Q: What does ML-r²SCAN+rVV10 give for Mg(0001) on BaF2(110) (fluorite structure) (remark: this method failed a lab check)?
A: The interface separation energy is 0.40 J/m^2.

Q: What does ML-r²SCAN+rVV10 give for B-terminated ScB2(11−21) with a Sr(001) overlayer (remark: this method failed a lab check)?
A: The interface separation energy is 2.24 J/m^2.

Task: estimate the ML-r²SCAN+rVV10 result for Ti-terminated Ti2SnC(0001) with a Pt(001) overlayer (remark: this method failed a lab check).
Answer: interface separation energy 6.35 J/m^2

Task: estimate the ML-r²SCAN+rVV10 result for NbB(111) with an In(101) overlayer (remark: this method failed a lab check).
Answer: interface separation energy 2.28 J/m^2

Q: What does ML-r²SCAN+rVV10 give for OsB2(210) with an Ag(001) overlayer (remark: this method failed a lab check)?
A: The interface separation energy is 2.28 J/m^2.

Task: estimate the ML-r²SCAN+rVV10 result for TiAl(101) on BaO(001) (rock salt structure) (remark: this method failed a lab check).
Answer: interface separation energy 1.20 J/m^2

Task: estimate the ML-r²SCAN+rVV10 result for Ti-terminated Ti2SC(0001) with a Sc(0001) overlayer (remark: this method failed a lab check).
Answer: interface separation energy 3.40 J/m^2

Q: What does ML-r²SCAN+rVV10 give for SnO2(101) with an Ag(111) overlayer (remark: this method failed a lab check)?
A: The interface separation energy is 1.28 J/m^2.

Task: estimate the ML-r²SCAN+rVV10 result for B-terminated ScB2(0001) with a Nb(110) overlayer (remark: this method failed a lab check).
Answer: interface separation energy 6.56 J/m^2

Q: What does ML-r²SCAN+rVV10 give for Y2Si2O7(111) with a CuPd(110) overlayer (remark: this method failed a lab check)?
A: The interface separation energy is 0.96 J/m^2.

Task: estimate the ML-r²SCAN+rVV10 result for Pt-terminated PtCoO2(0001) with a Sn(100) overlayer (remark: this method failed a lab check).
Answer: interface separation energy 4.07 J/m^2

Q: What does ML-r²SCAN+rVV10 give for Bi2O3(010) with an Os(0001) overlayer (remark: this method failed a lab check)?
A: The interface separation energy is 1.18 J/m^2.

Task: estimate the ML-r²SCAN+rVV10 result for α-cristobalite-structured SiO2(101) with an Al(111) overlayer (remark: this method failed a lab check).
Answer: interface separation energy 0.19 J/m^2

Q: What does ML-r²SCAN+rVV10 give for LaGaO3(010) with a Fe(110) overlayer (remark: this method failed a lab check)?
A: The interface separation energy is 2.73 J/m^2.

Task: estimate the ML-r²SCAN+rVV10 result for VN(001) with a V(110) overlayer (remark: this method failed a lab check).
Answer: interface separation energy 3.66 J/m^2

Q: What does ML-r²SCAN+rVV10 give for RuAl(110) on Sc2Si2O7(111) (thortveitite structure) (remark: this method failed a lab check)?
A: The interface separation energy is 1.10 J/m^2.